Machine-learning estimates, not calculations

ML-estimated HSE06 gives W at the Ga position next to B at the Ga position in GaN a binding energy (positive if they attract) (B_Ga(0) + W_Ga(+2) → B_Ga–W_Ga(+2)) of 0.28 eV.